Estimated by a model fitted to DFT

Q: What does ML-predicted HSE06 give for one H atom in an interstitial position and one Cu atom in an interstitial position on neighbouring sites in monoclinic HfO2 in P21/c (remark: shallow levels aren't counted)?
A: The transition level above valence band (+2/0) is 3.64 eV.